Estimated by a model fitted to DFT

According to surrogate r²SCAN+rVV10, R3̄m PtCoO₂(011̄2) grown on Pm3̄m PrHg(110) has a separation work of 2.8 J/m2.
At the surrogate r²SCAN+rVV10 level, P6₃/mmc Ti(101̄1) grown on Fm3̄m K₂S(110) (remark: this method failed a lab check: work of separation) shows a separation work of 1.2 J/m2.
At the surrogate r²SCAN+rVV10 level, P6₃/mmc TaS₂(0001) grown on P6₃/mmc Ti₂InN(0001) shows a separation work of 3.1 J/m2.
At the surrogate r²SCAN+rVV10 level, P-31m CdAs2O6(10-10) on F-43m BAs(100) shows a separation work of 2.9 J/m2.